| Compound | Symmetry | System | Method | Remark | Result |
|---|---|---|---|---|---|
| CaAu2SnSe4 | I222 | - | ML-r²SCAN+rVV10 | - | estimated E_gap 1.23 eV |
| Cu2HgSiO4 | Pmn21, #31 | - | ML-r²SCAN+rVV10 | - | G 26.7 GPa |
| Nb2Fe3Al4 | P-3m1, #164 | (10-12) slab | ML-DFT-r2SCAN | - | work function Φ 4.38 eV |
| Al2ZrN3 | Cmc21, #36 | (110) slab | ML-DFT-r2SCAN | - | surface energy γ 1.70 J/m^2 |
| glassy Ta0.94In0.06O2.44 | - | - | ML-r²SCAN+rVV10 | a learned potential made the glass | energy of formation ΔEf -2.98 eV per atom |
| Hf12InCu3Pt16 | C2/c, #15 | - | ML-r²SCAN, quasi-harmonic to first order | - | average linear CTE at 300 K (r2SCAN) 8.8 ppm/K |
| amorphous Ge22Si22In10Te46 | - | - | ML-r²SCAN+rVV10 | a learned potential made the glass | Young's modulus of elasticity 31.7 GPa |
| Ba2PuZrO6 | Fm-3m, #225 | - | ML-r²SCANh | - | clamped-ion dielectric permittivity ε(∞) 4.31 |
| In0.0625Al0.9375N/In0.375Al0.1875Ga0.4375N, (10−10) orientation, at the in-plane lattice constant of GaN | - | - | ML-HSE06+SOC | this method failed a lab check | band offset VBM(In0.0625Al0.9375N) − VBM(In0.375Al0.1875Ga0.4375N) -0.71 eV |
| Sc2SnS5 | C2/m | - | ML-DFT-r2SCAN | - | electron effective mass m* 0.71 m₀ |
| Nd2Pt3Ge6 | Cmcm, #63 | - | ML-DFT-r2SCAN | 4f levels left out | estimated E_gap 0.00 eV |
| Si0.4375Ge0.5625/Si0.875Ge0.0625Sn0.0625, (001) orientation, at the in-plane lattice constant of Si0.25Ge0.75 | - | - | ML-HSE06+SOC | this method failed a lab check | band offset VBM(Si0.4375Ge0.5625) − VBM(Si0.875Ge0.0625Sn0.0625) 0.18 eV |